Ga₁₂Si₉Pb₄SeO₄₁ (P1̄) by ML-r²SCAN -> total (electronic + ionic) dielectric constant 15.1
SnSe2 (Fdd2), neutral Se vacancy, Se-rich by ML-r2SCAN+rVV10 -> energy of formation 1.06 eV
Sr(SCN)₂ (C2/c), nitrogen–sulfur anti-site defect pair, charge: 0 by ML-r²SCAN -> defect formation energy E_form of a closely spaced antisite pair 0.80 eV
CsHg3Bi (Cmcm), (130) surface by ML-r2SCAN+rVV10 -> vacuum work function 3.41 eV